| formula | theory | remark | interfacial work of separation [J/m2] |
|---|---|---|---|
| Pt(111)/FeP$_2$(010) interface | ML-r2SCAN+rVV10 | this method failed a lab check | 3.34 |
| YB$_{12}$(111)/Sb(01-15) interface, lattice match 2 | ML-r2SCAN+rVV10 | this method failed a lab check | 1.46 |
| Cd(0001)/CsPbCl$_3$(100) interface | ML-r2SCAN+rVV10 | this method failed a lab check | 0.37 |
| P63/mmc VP(10-10) on Fm-3m HfN(100) | ML-r2SCAN+rVV10 | this method failed a lab check | 2.11 |
| Sr$_2$PdO$_3$(101)/Mg$_2$Si(111) interface | ML-r2SCAN+rVV10 | this method failed a lab check | 1.33 |
| rhombohedral BaTiO$_3$(11-20)/PrH$_2$(111) interface | ML-r2SCAN+rVV10 | this method failed a lab check | 1.58 |
| P63/mmc Hf2S(0001) on C2/c SnNb2O6(100) | ML-r2SCAN+rVV10 | this method failed a lab check | 2.72 |
| Pd(100)/TiRu(100) interface, lattice match 2 | ML-r2SCAN+rVV10 | this method failed a lab check | 5.07 |
| Th$_3$N$_4$(0001)/KMnF$_3$(111) interface | ML-r2SCAN+rVV10 | this method failed a lab check | 1.28 |
| ThS$_2$(001)/Si(100) interface, lattice match 3 | ML-r2SCAN+rVV10 | this method failed a lab check | 1.32 |
| FeRh(110)/cubic GeTe(100) interface | ML-r2SCAN+rVV10 | this method failed a lab check | 2.08 |
| V$_3$S(110)/K$_2$HgO$_2$(001) interface | ML-r2SCAN+rVV10 | this method failed a lab check | 1.69 |
| BaWO$_4$(001)/CrO$_2$(100) interface | ML-r2SCAN+rVV10 | this method failed a lab check | 0.76 |
| RbLaO$_2$(10-14)/WS$_2$(0001) interface | ML-r2SCAN+rVV10 | this method failed a lab check | 0.37 |
| NbAs$_2$(20-1)/ThNi$_2$(10-11) interface | ML-r2SCAN+rVV10 | this method failed a lab check | 2.77 |
| Nb$_4$AlC$_3$(0001)/RbF(100) interface | ML-r2SCAN+rVV10 | this method failed a lab check | 0.51 |
| LiI(100)/In$_2$O$_3$(100) interface | ML-r2SCAN+rVV10 | this method failed a lab check | 1.05 |
| BaZrO$_3$(110)/CaS(100) interface, lattice match 2 | ML-r2SCAN+rVV10 | this method failed a lab check | 0.75 |
| Rb$_2$ZnCl$_4$(010)/YF$_3$(111) interface | ML-r2SCAN+rVV10 | this method failed a lab check | 0.55 |
| PdTe$_2$(0001)/La$_2$SiO$_5$(100) interface | ML-r2SCAN+rVV10 | this method failed a lab check | 0.40 |
| YAlO$_3$(001)/KDyS$_2$(10-14) interface | ML-r2SCAN+rVV10 | this method failed a lab check | 0.88 |
| Al$_5$C$_3$N(0001)/Cu$_2$ZnSnS$_4$(001) interface | ML-r2SCAN+rVV10 | this method failed a lab check | 1.09 |
| PbSe(100)/TaIr$_3$(100) interface, lattice match 2 | ML-r2SCAN+rVV10 | this method failed a lab check | 2.64 |
| R-3m NaTlO2(10-14) on Fm-3m RbBr(100) | ML-r2SCAN+rVV10 | this method failed a lab check | 0.34 |
| NbP(001)/UO$_3$(110) interface | ML-r2SCAN+rVV10 | this method failed a lab check | 2.95 |
| P63/mmc Ti2AlC(0001) on P-6m2 GaSe(0001) | ML-r2SCAN+rVV10 | this method failed a lab check | 2.04 |
| Im-3m Mo(110) on Pna21 ZnSiN2(010), fit 2 | ML-r2SCAN+rVV10 | this method failed a lab check | 2.95 |
| NdAlO$_3$(0001)/AlInP$_2$(100) [zincblende (110)] interface | ML-r2SCAN+rVV10 | this method failed a lab check | 1.54 |
| Ir$_3$Si$_4$(100)/RbLaO$_2$(10-14) interface | ML-r2SCAN+rVV10 | this method failed a lab check | 1.78 |
| SrZnF$_4$(001)/InSe(0001) [P-6m2] interface | ML-r2SCAN+rVV10 | this method failed a lab check | 0.26 |
| PdSi(011)/LaCuO$_3$(11-20) interface, lattice match 2 | ML-r2SCAN+rVV10 | this method failed a lab check | 3.52 |
| orthorhombic CsPbBr$_3$(010)/hexagonal BN(0001) interface | ML-r2SCAN+rVV10 | this method failed a lab check | 0.23 |